# Machine-learning estimates for real and hypothetical materials

Task: estimate the ML-RPBE result for a (0001) slab of AuCo (space group R-3m, rhombohedral).
Answer: OH adsorption energy (RPBE) 1.3 eV

Q: What does ML-RPBE give for a (112) slab of CCaGeRu2 (space group Cmcm, orthorhombic)?
A: The nitrogen adsorption energy calculated with the RPBE functional is -0.6 eV.

Task: estimate the ML-RPBE result for a (001) slab of BN2Sc2 (space group I4/mmm, tetragonal).
Answer: OH adsorption energy (RPBE) -1.0 eV

Q: What does an ML model of the study of adsorption in HSE06 (starting from r²SCAN's structures) give for a (001) slab of AlAu3Ba4 (space group Pmm2, orthorhombic)?
A: The Ead of H using HSE06 is -0.5 eV.

Q: What does ML-r2SCAN meta-GGA give for a (10-12) slab of NbTi2Zn6 (space group P6/mmm, hexagonal)?
A: The H adsorption energy (r2SCAN) is -0.8 eV.

Task: estimate the ML-RPBE result for the (112) surface of Y4Ge3 (space group P-4m2).
Answer: oxygen adsorption energy calculated with the RPBE functional -3.0 eV

Q: What does an ML model of the study of adsorption in HSE06+D4 (starting from r²SCAN's structures) give for a (101) slab of Co3NiPt4 (space group P4mm, tetragonal)?
A: The HSE06+D4 adsorption energy of sulfur is -2.0 eV.

Q: What does an ML model of the study of adsorption in HSE06 (starting from r²SCAN's structures) give for the (20-1) surface of Y3RhAl3 (space group C2/m)?
A: The Ead of N using HSE06 is -1.9 eV.

Q: What does ML-RPBE give for a (100) slab of Ga4Pt4Sr (space group I422, tetragonal)?
A: The carbon adsorption energy calculated with the RPBE functional is 3.5 eV.

Task: estimate the ML-RPBE result for a (01-18) slab of N2NbO2Zr3 (space group R-3m, rhombohedral).
Answer: oxygen adsorption energy calculated with the RPBE functional -1.7 eV

Q: What does an ML model of the study of adsorption in HSE06 (starting from r²SCAN's structures) give for a (100) slab of Co5Te (space group Amm2, orthorhombic)?
A: The Ead of O using HSE06 is 1.2 eV.

Task: estimate the ML model of the study of adsorption in HSE06+D4 (starting from r²SCAN+rVV10's structures) result for a (100) slab of Mo2V3Zr3 (space group Amm2, orthorhombic).
Answer: HSE06+D4 adsorption energy of hydrogen -1.2 eV

Task: estimate the ML-RPBE result for a (105) slab of Co2Cu3 (space group I4/mmm, tetragonal).
Answer: chlorine adsorption energy calculated with the RPBE functional -1.0 eV

Task: estimate the ML-RPBE result for a (11-21) slab of AgErTe (space group P-62m, hexagonal).
Answer: hydrogen adsorption energy calculated with the RPBE functional -0.4 eV

Task: estimate the ML-r2SCAN meta-GGA result for the (110) surface of AgGe4As3 (space group P-43m).
Answer: H adsorption energy (r2SCAN) -0.2 eV

Q: What does ML-BEEF-vdW, on RPBE's structures give for a (131) slab of Co2Mo6N3Si7Y5 (space group Cmm2, orthorhombic)?
A: The adsorption energy ΔE_N calculated with the BEEF-vdW functional is -1.3 eV.